Specification: ML-estimated lattice parameter a of SmAsSe [P4/nmm], 0.4061 nm
Example 2.3. C2Cu2Nd (P4/mbm) has an ML-estimated in-plane lattice constant of 4.754 Å.